Estimated by a model fitted to DFT

[ML-predicted r2SCAN+rVV10] tetragonal CuInSe2(110)/cubic YNiBi(110) junction: work of separation = 1.36 J/m²
[ML-predicted r2SCAN+rVV10] Fe(110) on a B-ended MgB2(0001) (aluminium diboride type) substrate (remark: this method has passed no lab check, and failed one on pairs that react): work of separation = 5.51 J/m²
[ML-predicted r2SCAN+rVV10] cubic HfRu(111)/bcc Nb(110) junction: work of separation = 4.56 J/m²
[ML-predicted r2SCAN+rVV10] C15 LuIr2(110)/L10 NbIr(101) junction: work of separation = 4.32 J/m²
[ML-predicted r2SCAN+rVV10] rhombohedral Al4C3(0001)/rhombohedral Bi2Te3(0001) junction: work of separation = 0.38 J/m²
[ML-predicted r2SCAN+rVV10] fluorite CaF2(111)/cubic BaS(100) junction: work of separation = 0.39 J/m²
[ML-predicted r2SCAN+rVV10] cubic YP(100)/cubic YZn(110) junction: work of separation = 1.52 J/m²
[ML-predicted r2SCAN+rVV10] tetragonal FePd(101)/orthorhombic BaCu2Se2(001) junction (remark: this method failed a lab check: work of separation): work of separation = 2.14 J/m²
[ML-predicted r2SCAN+rVV10] cubic NiAl(110)/cubic NaCl(110) junction (remark: this method failed a lab check: work of separation): work of separation = 0.38 J/m²
[ML-predicted r2SCAN+rVV10] tetragonal HfO2(101)/trigonal SnS2(0001) junction: work of separation = 0.48 J/m²
[ML-predicted r2SCAN+rVV10] Co(0001) on ZnAl2O4(001) (spinel structure) (remark: this method failed a lab check: a work of adhesion's change between two substrates): work of separation = 1.25 J/m²
[ML-predicted r2SCAN+rVV10] fcc Pd(100)/rhombohedral SrNiF6(11-20) junction (remark: this method failed a lab check: work of separation): work of separation = 1.37 J/m²
[ML-predicted r2SCAN+rVV10] rhombohedral MoB2(10-14)/hexagonal Re(0001) junction: work of separation = 4.41 J/m²
[ML-predicted r2SCAN+rVV10] tetragonal Nb5Te4(100)/CsCl-type TbZn(100) junction: work of separation = 1.61 J/m²
[ML-predicted r2SCAN+rVV10] Pnnm FeAs2(010) on I-42m Ag2ZnSnS4(001): work of separation = 0.55 J/m²
[ML-predicted r2SCAN+rVV10] hexagonal Mg(0001)/γ′-Cu3Al(001) junction: work of separation = 2.11 J/m²
[ML-predicted r2SCAN+rVV10] I4/mcm Mo5Si3(110) on Fm-3m Co2MnGe(110): work of separation = 4.11 J/m²
[ML-predicted r2SCAN+rVV10] cubic ScAl3(111)/cubic BaMoO3(100) junction: work of separation = 2.23 J/m²
[ML-predicted r2SCAN+rVV10] perovskite KMgH3(110)/2H-AgAlO2(10-10) junction: work of separation = 0.75 J/m²
[ML-predicted r2SCAN+rVV10] orthorhombic Ir3Si4(100)/chalcopyrite MgGeAs2(100) junction (remark: this method failed a lab check: work of separation): work of separation = 2.13 J/m²
[ML-predicted r2SCAN+rVV10] orthorhombic PtGe(011)/CsCl-type HoHg(111) junction: work of separation = 2.78 J/m²
[ML-predicted r2SCAN+rVV10] I4/mcm Mo5Si3(110) on P-6m2 MoP(0001): work of separation = 4.76 J/m²
[ML-predicted r2SCAN+rVV10] Pm-3m HoRh(100) on Fm-3m RbBr(110) (remark: this method failed a lab check: work of separation): work of separation = 0.58 J/m²
[ML-predicted r2SCAN+rVV10] fcc Cu(100)/bcc W(110) junction: work of separation = 4.58 J/m²